Surrogate-model predictions

When the Sn_In-Sn_Zn complex in InGaZnO4 (P2/m) (an ordered alloy) is calculated with ML-estimated HSE06 (remark: shallow levels aren't counted), the E(+2/+1) − E_VBM is 2.92 eV. We ran surrogate HSE06 on a single F atom replacing C next to substitutional Mg on the C site in 4H-SiC (remark: shallow levels aren't counted) and found that its E(+1/0) − E_VBM is 1.84 eV. When Fe on Al's site next to interstitial Cu in sapphire (Al2O3) is calculated with ML-HSE06 (remark: shallow levels aren't counted), the ε(0/-1) above the valence band maximum is 6.66 eV. We ran surrogate HSE06 on the first-neighbour pair formed by substitutional Si on the Al site and Ga at a site normally held by O in rhombohedral LaAlO3 (remark: shallow levels aren't counted) and found that its +1/0 level, VBM-referenced is 2.98 eV. When the Hf_Ga-Mn_i complex in wurtzite GaN is calculated with estimated HSE06 (remark: shallow levels aren't counted), the transition level above valence band (+1/0) is 3.13 eV. We ran surrogate HSE06 on substitutional Te on the C site with Si substituting for C as its nearest neighbour in C (Fd-3m) (remark: shallow levels aren't counted) and found that its +1/0 ionization level above the VBM is 3.19 eV. We ran ML-predicted HSE06 on the Se_Si-Co_i pair in silicon (remark: shallow levels aren't counted) and found that its transition level for +1/0 relative to the VBM is 1.02 eV. When Zr on Hf's site next to interstitial vanadium (V, which isn't a vacancy) in monoclinic HfO2 (P21/c) is calculated with ML-estimated DFT-HSE06 (remark: shallow levels aren't counted), the transition level ε(+1/0) measured from the VBM is 3.97 eV. When Zn in place of one Hf atom paired with an extra, interstitial N atom in Hf0.5Zr0.5O2 in hafnia's polar orthorhombic form, with Hf and Zr in alternate (001) planes is calculated with surrogate HSE06 (remark: shallow levels aren't counted), the transition level above valence band (+3/+1) is 1.3 eV. When the Cd_i-K_i complex in zinc-blende CdTe is calculated with ML-estimated HSE06 (remark: shallow levels aren't counted), the +3/+1 level, VBM-referenced is 1.1 eV. We ran ML-HSE06 on the B_In-Ba_In complex in ZB InP (remark: shallow levels aren't counted) and found that its transition level above valence band (+1/0) is 0.2 eV. When vanadium at an interstitial site paired with a Ga-on-Ge substitution in rutile germanium dioxide (P42/mnm) is calculated with surrogate DFT-HSE06 (remark: shallow levels aren't counted), the transition level ε(+1/0) measured from the VBM is 3.26 eV. We ran estimated HSE06 on a S_O substitution beside P replacing a Si atom in quartz (SiO2) (P3221) (remark: shallow levels aren't counted) and found that its transition level for +1/-1 relative to the VBM is 5.55 eV. We ran ML-HSE06 on O substituting for N and the Li interstitial on neighbouring sites in beta-Si3N4 (remark: shallow levels aren't counted) and found that its 0/-2 ionization level above the VBM is 4.43 eV. When a complex of Li on the La sublattice and Si substituting for La at nearest-neighbour separation in hexagonal La2O3 is calculated with surrogate HSE06 (remark: shallow levels aren't counted), the transition level for -1/-3 relative to the VBM is 4.81 eV. When hydrogen at an interstitial site complexed with vanadium at an interstitial site in α-SnO (P4/nmm, No. 129) is calculated with estimated DFT-HSE06 (remark: shallow levels aren't counted), the transition level ε(4+/2+) measured from the VBM is 0.14 eV. When a complex of Te in place of one O atom and a Ti atom occupying a Zr site in monoclinic ZrO2 (P21/c) is calculated with estimated HSE06 (remark: shallow levels aren't counted), the ε(-1/-2) above the valence band maximum is 5.06 eV. We ran ML-estimated HSE06 on P in place of one B atom next to W replacing a B atom in h-BN (remark: shallow levels aren't counted) and found that its thermodynamic +4/+3 level above the valence band is 0.52 eV. When the Mg_Mo-O_S complex in 2H-MoS2 (P63/mmc) is calculated with estimated HSE06 (remark: shallow levels aren't counted), the -2/-3 level, VBM-referenced is 1.14 eV. When Si substituting for O as a nearest neighbour of the Al_Ga substitutional defect in beta-Ga2O3 (C2/m) is calculated with estimated HSE06 (remark: shallow levels aren't counted), the -1/-2 thermodynamic level (from VBM) is 3.76 eV. When a molybdenum atom occupying a zinc site beside an Ag_Zn substitution in B4 ZnO is calculated with estimated HSE06 (remark: shallow levels aren't counted), the transition level above valence band (+2/+1) is 1.13 eV. When the nearest-neighbour pair of W at a site normally held by Zr and Mo at a site normally held by Si in zircon-type ZrSiO4 is calculated with ML-HSE06 (remark: shallow levels aren't counted), the transition level for 0/-1 relative to the VBM is 5.3 eV. When the nearest-neighbour configuration of the Ni interstitial and Mo on the W sublattice in 2H-WS2 (P63/mmc) is calculated with estimated HSE06 (remark: shallow levels aren't counted), the thermodynamic +1/0 level above the valence band is 0.65 eV. We ran surrogate HSE06 on a vacancy on the Ti sublattice with O substituting for Ti as its nearest neighbour in rutile TiO2 (P42/mnm) (remark: shallow levels aren't counted) and found that its energy of the -4/-5 transition above the valence band top is 2.93 eV.